Estimated by a model fitted to DFT

Calculations on C on Ga's site next to interstitial Li in wurtzite GaN in P63mc with estimated hybrid DFT (HSE06) yield a binding energy for C_{Ga} (q = +1) + Li_{i} (q = +1) → (C_{Ga}-Li_{i}) (q = +2) (> 0 is attractive) of 0.32 eV. With ML-predicted hybrid DFT (HSE06), we obtain for Mn on Al's site next to W on Al's site in wurtzite AlN in P63mc a binding energy for E_F at the CBM (> 0 is attractive) of -0.13 eV. With ML-predicted hybrid DFT (HSE06), we obtain for W incorporated on the Sc sublattice next to an O interstitial in C-type Sc2O3 a binding energy for E_F at midgap (> 0 is attractive) of 1.63 eV. With ML-hybrid DFT (HSE06), we obtain for Na on Mg's site next to Nb on Mg's site in MgO in Fm-3m a binding energy for neutral pair from neutral constituents (> 0 is attractive) of 5.59 eV. Calculations on As incorporated on the O sublattice next to F in an interstitial position in monoclinic HfO2 with surrogate hybrid DFT (HSE06) yield a binding energy for As_{O} (q = +5) + F_{i} (q = -1) → (As_{O}-F_{i}) (q = +4) (> 0 is attractive) of 2.61 eV. With estimated hybrid DFT (HSE06), we obtain for Al incorporated on the Si sublattice next to Cl incorporated on the C sublattice in 4H-SiC a binding energy for neutral pair from neutral constituents (> 0 is attractive) of 3.68 eV. Calculations on Ga incorporated on the N sublattice next to O incorporated on the N sublattice in zinc-blende BN with ML-estimated hybrid DFT (HSE06) yield a binding energy for Ga_{N} (q = 0) + O_{N} (q = +1) → (Ga_{N}-O_{N}) (q = +1) (> 0 is attractive) of 0.45 eV. Calculations on Si incorporated on the Zr sublattice next to W incorporated on the Zr sublattice in m-ZrO2 with ML-estimated hybrid DFT (HSE06) yield a binding energy for Si_{Zr} (q = -2) + W_{Zr} (q = -1) → (Si_{Zr}-W_{Zr}) (q = -3) (> 0 is attractive) of -0.26 eV. Calculations on a vacancy of Ge next to interstitial Na in diamond-cubic Ge in Fd-3m with estimated hybrid DFT (HSE06) yield a binding energy for V_{Ge} (q = -3) + Na_{i} (q = +1) → (V_{Ge}-Na_{i}) (q = -2) (> 0 is attractive) of 1.25 eV. Calculations on Cl incorporated on the P sublattice next to P on the Ga site in zinc-blende GaP with ML-hybrid DFT (HSE06) yield a binding energy for Cl_{P} (q = +2) + P_{Ga} (q = 0) → (Cl_{P}-P_{Ga}) (q = +2) (> 0 is attractive) of 1.42 eV. With ML-predicted hybrid DFT (HSE06), we obtain for In incorporated on the Cu sublattice next to N incorporated on the O sublattice in Cu2O in Pn-3m a binding energy for In_{Cu} (q = +1) + N_{O} (q = 0) → (In_{Cu}-N_{O}) (q = +1) (> 0 is attractive) of 0.44 eV. With ML-predicted hybrid DFT (HSE06), we obtain for Ga incorporated on the Ce sublattice next to Sr incorporated on the Ce sublattice in ceria (CeO2) a binding energy for Ga_{Ce} (q = +1) + Sr_{Ce} (q = 0) → (Ga_{Ce}-Sr_{Ce}) (q = +1) (> 0 is attractive) of 1.14 eV. With surrogate hybrid DFT (HSE06), we obtain for As incorporated on the W sublattice next to Ta incorporated on the W sublattice in 2H-WS2 in P63/mmc a binding energy for As_{W} (q = 0) + Ta_{W} (q = -1) → (As_{W}-Ta_{W}) (q = -1) (> 0 is attractive) of -0.02 eV. With estimated hybrid DFT (HSE06), we obtain for As incorporated on the Si sublattice next to a Si interstitial in quartz (SiO2) in P3221 a binding energy for neutral pair from neutral constituents (> 0 is attractive) of 3.59 eV. With ML-predicted hybrid DFT (HSE06), we obtain for Si incorporated on the O sublattice next to an O vacancy in rutile (TiO2) a binding energy for Si_{O} (q = -1) + V_{O} (q = +2) → (Si_{O}-V_{O}) (q = +1) (> 0 is attractive) of 0.62 eV. Calculations on substitutional Cr next to Ni in an interstitial position in diamond cubic Si in Fd-3m with ML-hybrid DFT (HSE06) yield a binding energy for Cr_{Si} (q = +1) + Ni_{i} (q = 0) → (Cr_{Si}-Ni_{i}) (q = +1) (> 0 is attractive) of 0.22 eV.